UY4Te4 (space group #122) by ML-r2SCAN+rVV10, from the Fermi surface => mean plasma frequency 1.73 eV
Cu5Rh (space group #65) by ML-DFT (r2SCAN) => plasma frequency 5.23 eV
BiAgCa (space group #193) by ML-r2SCAN+rVV10 => plasma frequency 0.95 eV
In10Pd2Hf (space group #69) by ML-DFT (r2SCAN) => plasma frequency 4.37 eV
Y6ZnSiNi3 (space group #139) by ML-DFT (r2SCAN) => plasma frequency 2.41 eV
PdPt5Fe2 (space group #69) by ML-DFT (r2SCAN) => plasma frequency 5.04 eV
Bi4Al6Sb9P9 (space group #63) by ML-r2SCAN+rVV10 => plasma frequency 1.61 eV
PtAgGa2Al2Ti2Sc4 (space group #156) by ML-DFT (r2SCAN) => plasma frequency 1.60 eV
NiV2Nb2 (space group #63) by ML-DFT (r2SCAN) => plasma frequency 3.33 eV
BiY6P4 (space group #63) by ML-r2SCAN+rVV10 => plasma frequency 2.12 eV
Ga2PtLa (space group #63) by ML-DFT (r2SCAN) => plasma frequency 3.98 eV
NbTiSi4 (space group #8) by ML-DFT (r2SCAN) => plasma frequency 3.73 eV
FeAl3 (space group #123) by ML-DFT (r2SCAN) => plasma frequency 3.96 eV
Sc4NbRhCu2 (space group P3m1) by ML-DFT (r2SCAN) => plasma frequency 2.79 eV
LiMgNiIn (space group F-43m) by ML-DFT (r2SCAN) => plasma frequency 6.95 eV
PtRb6H2 (space group #12) by ML-r2SCAN+rVV10, from the Fermi surface => mean plasma frequency 1.92 eV
HfTaIr6B8 (space group Fmmm) by ML-DFT (r2SCAN) => plasma frequency 3.52 eV
Sn2Ag2Ba (space group #12) by ML-DFT (r2SCAN) => plasma frequency 4.58 eV
Ru2W3Sc (space group #65) by ML-DFT (r2SCAN) => plasma frequency 4.01 eV
CuIn4Al2Se2S3 (space group #12) by ML-r2SCAN+rVV10 => plasma frequency 2.61 eV
Ca5La (space group P-6m2) by ML-r2SCAN, from the Fermi surface => mean plasma frequency 1.70 eV
BiCo3Pt (space group #136) by ML-r2SCAN+rVV10 => plasma frequency 4.23 eV
HfFe2Al5 (space group I4/mmm) by ML-DFT (r2SCAN) => plasma frequency 3.37 eV
ordered Mg0.8Zn0.2Ru (space group #123) by ML-DFT (r2SCAN) => plasma frequency 5.48 eV
Mg2Rh4Pt2B (space group I4/mmm) by ML-DFT (r2SCAN) => plasma frequency 4.91 eV
Ir3Cu3Ge2 (space group #47) by ML-DFT (r2SCAN) => plasma frequency 4.04 eV
SnGaRhNiLa (space group #129) by ML-DFT (r2SCAN) => plasma frequency 3.81 eV
PdBi2Cu18In6 (space group #189) by ML-DFT (r2SCAN) => plasma frequency 4.77 eV
Ga3In5Zr2La15 (space group #8) by ML-DFT (r2SCAN) => plasma frequency 1.31 eV
BaMg2Ga6 (space group Immm) by ML-DFT (r2SCAN) => plasma frequency 3.98 eV
Al5Se8 (space group R-3m) by ML-r2SCAN+rVV10 => plasma frequency 1.97 eV
InNiCu2 (space group #59) by ML-DFT (r2SCAN) => plasma frequency 6.71 eV